CoSi (100)/Sb$_2$Te$_2$Se (0001)
functional: ML-r2SCAN+rVV10
remark: this method failed a lab check
ideal work of separation (W$_{sep}$): 0.9 J m⁻²